Estimates, from a fitted model

For each compound: ML-estimated bulk modulus [gigapascals]; ML-estimated Young's modulus [GPa]; ML-estimated Debye temperature [kelvin]; ML-estimated melting point [K]
SrCr$_2$C 96 130 380 1600
bismuth diselenide (BiSe$_2$) [Fm$\bar{3}$m, no. 225] 37.6 37 140 940
K(RuP3)4 155 220 550 1600
YMn0.4Al0.6O3 184 230 570 2100
O$_{0.8}$W$_{0.2}$ 30.2 55 230 670
Ba$_3$B$_2$C$_6$N$_8$ 36.1 40 270 950
PtCr$_2$C 243 260 410 1800
S$_3$Sb$_{4.2}$Te$_{2.8}$ 32.2 39 180 820
Bi$_2$Sc$_2$SrO$_7$ 102 130 360 1600
IrBaAs [I4$_1$md, no. 109] 93 80 210 1800
In$_2$Li$_3$O$_3$ 59 90 380 1200
LiP$_3$ 31.6 49 380 930
Co$_3$ScB 184 240 500 1600
Na$_{0.5}$CoO$_{1.96}$S$_{0.04}$ 112 120 430 1400
Zn$_{0.55}$Mn$_{0.45}$Se 55 54 230 1500
HgCaCO$_4$ 85 71 300 1300
Al$_2$RhYb [Cmcm, no. 63] 111 120 280 1600
FeK$_3$Te$_3$ 14.6 19 150 910
Al6Sb 68 78 350 860
Bi$_3$Mn$_2$I$_3$O$_7$ 46.6 55 190 1100
Ti2C0.99Na0.01S 191 300 760 2700
BaO0.1I1.9 21.3 26 130 1000
Tl$_2$Se$_2$O$_7$ 30.5 32 190 690
Nb$_{0.194}$Re$_{0.776}$Sb$_2$ 124 180 300 1600